Properties predicted by machine learning for materials that may not exist (not calculations):

Task: estimate the ML-HSE06 with spin-orbit coupling where it matters, averaged at 300 K, over all directions result for CaIn2P4 (I-42d).
Answer: ⟨m<sub>h</sub>*⟩ (HSE06) 0.7 m0

Q: What does ML-r2SCAN+U+rVV10 give for CoZnCl<sub>4</sub> (C222<sub>1</sub>, #20)?
A: The hole effective mass is 6 m0.

Q: What does ML-r2SCAN+rVV10 give for Ag<sub>3</sub>Cd<sub>3</sub>Li<sub>3</sub>Ba<sub>3</sub>Se<sub>10</sub> (Pc, #7)?
A: The hole effective mass is 1.3 m0.

Task: estimate the ML-r2SCAN result for AgKRbH<sub>3</sub> (P2<sub>1</sub>/m, #11).
Answer: hole effective mass 2.7 m0

Q: What does ML-r2SCAN give for Hf7TiO16 (P1)?
A: The hole effective mass is 2.9 m0.

Task: estimate the ML-r2SCAN+rVV10 result for Si14H16P2 (P21/c).
Answer: hole effective mass 1.8 m0

Q: What does ML-r2SCAN+rVV10 give for Pb<sub>2</sub>Sn<sub>2</sub>Y<sub>3</sub>Li<sub>3</sub>K<sub>7</sub>Cl<sub>27</sub> (P-1, #2)?
A: The hole effective mass is 6 m0.

Task: estimate the ML-r2SCAN result for W<sub>2</sub>Cr<sub>2</sub>Nb<sub>6</sub>Y<sub>15</sub>O<sub>45</sub> (I2<sub>1</sub>2<sub>1</sub>2<sub>1</sub>, #24).
Answer: hole effective mass 17 m0

Task: estimate the ML-r2SCAN+U+rVV10 result for UAgLi<sub>2</sub>Br<sub>8</sub> (P-1, #2).
Answer: hole effective mass 3.0 m0

Task: estimate the ML-r2SCAN+rVV10 result for ordered Na<sub>0.25</sub>Li<sub>2.75</sub>P (Pm-3m, #221).
Answer: hole effective mass 0.6 m0

Task: estimate the ML-r2SCAN result for W<sub>12</sub>Y<sub>5</sub>NaO<sub>32</sub> (Pm, #6).
Answer: hole effective mass 5 m0

Task: estimate the ML-r2SCAN result for TlPaOS2 (P4/mmm).
Answer: hole effective mass 0.5 m0

Q: What does ML-r2SCAN give for RbNa2US5 (R3m)?
A: The hole effective mass is 2.3 m0.

Task: estimate the ML-r2SCAN+rVV10 result for Cd<sub>4</sub>SbAsI<sub>2</sub> (Pmc2<sub>1</sub>, #26).
Answer: hole effective mass 0.6 m0

Task: estimate the ML-r2SCAN+rVV10 result for ZrTeS4 (P2/m).
Answer: hole effective mass 0.5 m0

Task: estimate the ML-r2SCAN result for Mg<sub>2</sub>PbK<sub>3</sub>F<sub>9</sub> (Pmn2<sub>1</sub>, #31).
Answer: hole effective mass 4 m0

Task: estimate the ML-r2SCAN result for Ca4ErO(BO3)3 (Cm).
Answer: hole effective mass 3 m0

Task: estimate the ML-r2SCAN+U result for MoTiBa<sub>2</sub>O<sub>6</sub> (I4/mmm, #139).
Answer: hole effective mass 3 m0

Task: estimate the ML model of a calculation of effective masses (r2SCAN on HSE06's structure, without spin-orbit coupling) result for CdLi<sub>2</sub>GeO<sub>4</sub> (Pmn2<sub>1</sub>, #31).
Answer: ⟨m<sub>h</sub>*⟩ 3 m0

Task: estimate the ML-r2SCAN+rVV10 result for Ba2YScS5 (Cmc21).
Answer: hole effective mass 1.2 m0

Q: What does ML-r2SCAN+rVV10 give for Hg<sub>10</sub>CdZn<sub>8</sub>Mg<sub>17</sub>Se<sub>6</sub>S<sub>30</sub> (P3m1, #156)?
A: The hole effective mass is 1.2 m0.

Task: estimate the ML-r2SCAN result for MgBa<sub>2</sub>O<sub>2</sub>I<sub>2</sub> (I4/mmm, #139).
Answer: hole effective mass 1.2 m0

Task: estimate the ML-r2SCAN result for TiMnSr<sub>2</sub>O<sub>6</sub> (Fm-3m, #225).
Answer: hole effective mass 1.7 m0

Task: estimate the ML-r2SCAN+rVV10 result for C<sub>3</sub>H<sub>5</sub>Cl<sub>3</sub>MnAs<sub>2</sub> (C2/c, #15).
Answer: hole effective mass 11 m0

Q: What does ML-r2SCAN+U give for NiCdF<sub>4</sub> (Cmmm, #65)?
A: The hole effective mass is 3 m0.

Q: What does ML-r2SCAN give for GaInCa<sub>2</sub>O<sub>5</sub> (Ima2, #46)?
A: The hole effective mass is 0.9 m0.

Task: estimate the ML-r2SCAN+rVV10 result for BaAg2GeSe3S (Cm).
Answer: hole effective mass 0.4 m0

Task: estimate the ML-r2SCAN+U result for W<sub>3</sub>Ce<sub>2</sub>O<sub>12</sub> (C2/c, #15).
Answer: hole effective mass 39 m0

Q: What does ML-r2SCAN give for Sn<sub>2</sub>PtRa<sub>3</sub>O<sub>9</sub> (P-3m1, #164)?
A: The hole effective mass is 3 m0.

Q: What does ML-r2SCAN+rVV10 give for GaMgCuSe<sub>3</sub> (Cm, #8)?
A: The hole effective mass is 0.8 m0.

Q: What does an ML model of a calculation of effective masses (r2SCAN on HSE06's structure, without spin-orbit coupling) give for ZnK2Te2 (Ibam)?
A: The ⟨m<sub>h</sub>*⟩ is 1.6 m0.

Q: What does ML-r2SCAN+rVV10 give for AgLuS<sub>2</sub> (P6<sub>3</sub>/mmc, #194)?
A: The hole effective mass is 0.8 m0.